Q: What does ML-r2SCAN with hybrid band edges give for the interface between a-Hf0.9Mg0.1O1.9 and 1L molybdenum ditelluride (remark: a learned potential made the glass; this method failed a lab check)?
A: The electron barrier height is 1.92 eV.

Q: What does ML-r2SCAN with hybrid band edges give for the interface between a-Er0.5Zn0.5O0.91N0.23 and 1L tungsten diselenide (remark: a learned potential made the glass; this method failed a lab check; 4f levels left out)?
A: The electron barrier height is 1.32 eV.